Estimates for ideal, clean interfaces

trigonal TiS2(0001)/rhombohedral ScCl3(0001) interface by ML-estimated r2SCAN+rVV10 -> interfacial work of separation 0.21 J m⁻²
orthorhombic Ni2Ge(001)/monoclinic MoO2(100) interface by ML-estimated r2SCAN+rVV10 -> interfacial work of separation 1.94 J m⁻²
TaN(11-20) [P-6m2]/rhombohedral Ba3As2O8(0001) interface by ML-estimated r2SCAN+rVV10 (remark: this method failed a lab check: work of separation) -> interfacial work of separation 1.6 J m⁻²
tetragonal LaOF(101)/cubic Ge(111) interface by ML-estimated r2SCAN+rVV10 -> interfacial work of separation 1.16 J m⁻²
fcc Au(100)/monoclinic NdS2(010) interface by ML-estimated r2SCAN+rVV10 (remark: this method failed a lab check: work of separation) -> interfacial work of separation 1.01 J m⁻²
hexagonal C(0001)/rock-salt NiO(100) interface by ML-estimated r2SCAN+rVV10 (remark: this method failed a lab check: work of separation) -> interfacial work of separation 0.59 J m⁻²
hcp Os(10-10)/tetragonal Ti5Se4(110) interface by ML-estimated r2SCAN+rVV10 -> interfacial work of separation 2.51 J m⁻²
AuCu3-type TmIn3(100)/tetragonal BAsO4(100) interface by ML-estimated r2SCAN+rVV10 (remark: this method failed a lab check: work of separation) -> interfacial work of separation 1.65 J m⁻²